Learned estimates of DFT results for real and hypothetical materials.

compound & space group & system & method & result \\
\hline
Sn$_3$YLa$_4$(103) slab & I4/mcm, No. 140 & - & ML-RPBE & adsorption energy of N by RPBE -2.51 eV \\
Fe$_4$Ti$_3$Ge(110) slab & Im$\bar{3}$m, No. 229 & - & ML-r²SCAN & adsorption energy of H by r2SCAN -1.22 eV \\
Lu$_3$SiC$_4$(100) slab & Pm$\bar{3}$m, No. 221 & - & an ML model of the study of adsorption in HSE06+D4 (starting from r2SCAN's structures) & adsorption energy of S by HSE06+D4 -2.68 eV \\
Rh$_3$S$_8$(10$\bar{1}$1) slab & R$\bar{3}$, No. 148 & - & an ML model of the study of adsorption in HSE06 (starting from r2SCAN+rVV10's structures) & adsorption energy of CO by HSE06 -1.50 eV \\
ordered AlP$_{0.75}$As$_{0.25}$(102) slab & I$\bar{4}$2m, No. 121 & - & an ML model of the study of adsorption in HSE06 (starting from r2SCAN+rVV10's structures) & adsorption energy of O by HSE06 0.40 eV \\
CoFeAs$_2$(010) slab & Cm, No. 8 & - & ML-r²SCAN & adsorption energy of OOH by r2SCAN 3.16 eV \\
PdMnHf(101) slab & P4/nmm, No. 129 & - & ML-RPBE & adsorption energy of CO by RPBE -1.86 eV \\
ZrMn3 & Pmmn & (021) surface & ML-RPBE & adsorption energy of OH by RPBE -1.71 eV \\
Be$_4$ThCeGe$_4$(103) slab & P4/mmm, No. 123 & - & an ML model of the study of adsorption in HSE06+D4 (starting from r2SCAN's structures) & adsorption energy of Cl by HSE06+D4 -2.05 eV \\
Ti3BN2 & Immm & (010) surface & ML-BEEF-vdW, on RPBE's structures & adsorption energy of H by BEEF-vdW -0.27 eV \\
TlSb$_2$Te$_4$(10$\bar{1}$) slab & P$\bar{1}$, No. 2 & - & ML-BEEF-vdW, on RPBE's structures & adsorption energy of H by BEEF-vdW 0.70 eV \\
GaCo$_2$Ti$_3$(001) slab & P4/mmm, No. 123 & - & ML-RPBE & adsorption energy of OH by RPBE -1.64 eV \\
Zr$_8$C$_4$O(001) slab & P$\bar{4}$m2, No. 115 & - & ML-BEEF-vdW, on RPBE's structures & adsorption energy of H by BEEF-vdW -0.94 eV \\
Co4TcPd4 & Pnnm & (100) surface & ML-r²SCAN & adsorption energy of O by r2SCAN -0.26 eV \\
CoFe$_2$Si$_5$(041) slab & Pbam, No. 55 & - & ML-RPBE & adsorption energy of O by RPBE -0.51 eV \\
AuNi$_2$Ge$_4$(10$\bar{1}$1) slab & R$\bar{3}$m, No. 166 & - & ML-RPBE & adsorption energy of N by RPBE 1.39 eV \\